Surrogate-model predictions

Crystal & Functional & Remark & Ideal work of separation (W_sep) [J/m^2] \\
\hline
rock salt-type NaCl(110)/Y(0001) interface & estimated r²SCAN+rVV10 & this method failed a lab check: a work of adhesion's change between two substrates & 0.76 \\